BiGeTaO6 in P-1
functional: ML-r²SCAN
ν: 0.29

BaIn2Au in Pmmn
functional: ML-r²SCAN
ν: 0.31

Ba3AlCu27Si12Pt9 in P4/mmm
functional: ML-r²SCAN
ν: 0.33

Ca2HfAl19 in Pmma
functional: ML-r²SCAN
ν: 0.28